Estimates from a network trained on simulations.

Compound; Space group; Case; Functional; Remark; Result
junction between GaP0.5625As0.4375 and In0.375Al0.625As0.5P0.5, coherently strained to (001)-oriented AlAs0.6875Sb0.3125; -; -; ML-HSE06 + SOC; this method failed a lab check; conduction-band offset (In0.375Al0.625As0.5P0.5 minus GaAs0.4375P0.5625) 0.18 eV
InAlO3; R3c, #161; migration of the O vacancy, ion charge: -2, path: the easiest; ML-r²SCAN on a learned potential's paths; -; migration energy 1.23 eV